Estimates for ideal, clean interfaces

Pt₂B(0001) [P6₃/mmc] deposited on La(0001) [P6₃/mmc] / ML-estimated r2SCAN+rVV10 / work of separation 3.61 J/m²
Pd₂B(110) [Pnnm] deposited on Ag₂SiO₃(001) [P2₁2₁2₁] / ML-estimated r2SCAN+rVV10 (remark: this method failed a lab check: work of separation) / work of separation 2.05 J/m²
Mg₂Si(110) [Fm3̄m] deposited on LaTaO₄(001) [P2₁/c] / ML-estimated r2SCAN+rVV10 / work of separation 0.98 J/m²
MgAg(110) [Pm3̄m] deposited on SrHg(100) [Pm3̄m] / ML-estimated r2SCAN+rVV10 / work of separation 1.55 J/m²
Be(101̄0) [P6₃/mmc] deposited on BaMg₂Sb₂(101̄1) [P3̄m1] / ML-estimated r2SCAN+rVV10 (remark: this method failed a lab check: work of separation) / work of separation 0.95 J/m²
ZrSi(010) [Cmcm] deposited on PtP₂(100) [Pa3̄] / ML-estimated r2SCAN+rVV10 (remark: this method failed a lab check: work of separation) / work of separation 2.01 J/m²
Ba₃Nb₂O₈(011̄2) [R3̄m] deposited on BaNb₂O₆(001) [C222₁] / ML-estimated r2SCAN+rVV10 / work of separation 1.72 J/m²
CoGa(110) [Pm3̄m] deposited on CaAg(010) [Cmcm] / ML-estimated r2SCAN+rVV10 / work of separation 1.94 J/m²
Cu(001)/Ca-terminated CaSnO₃(010) (orthorhombic perovskite structure) interface / ML-estimated r2SCAN+rVV10 (remark: this method failed a lab check: a work of adhesion's change between two substrates) / work of separation 1.11 J/m²
Fd-3m HfMo2(100) on P2/c GdTaO4(001) / ML-estimated r2SCAN+rVV10 (remark: this method failed a lab check: work of separation) / work of separation 2.5 J/m²
TaSi₂(101̄0) [P6₄22] deposited on TiS₃(001) [P2₁/m] / ML-estimated r2SCAN+rVV10 (remark: this method failed a lab check: work of separation) / work of separation 1.94 J/m²
Rh₂P(111) [Fm3̄m] deposited on BaB₂Se₆(001) [Cmce] / ML-estimated r2SCAN+rVV10 (remark: this method failed a lab check: work of separation) / work of separation 0.9 J/m²